Neural-network predictions for materials that may not exist

Y3N4 (space group P4/mnc), neutral N vacancy, N-rich by ML-r2SCAN -> energy of formation -0.05 eV
La3AgHg2 (space group Cmmm), neutral Ag vacancy, Ag-rich by ML-r2SCAN -> energy of formation 0.90 eV